Rough figures, taken from calculations and perturbed at random

approximate HSE06 gives substitutional S on the O site as a nearest neighbour of the S_O substitutional defect in baddeleyite-type HfO2 (remark: the host may rearrange around S_O–S_O(+8); S_O–S_O(+8) may not be converged; a level of S_O–S_O may be missing) an energy gain upon S_O(+4) + S_O(+4) → S_O–S_O(+8) of -1.08 eV.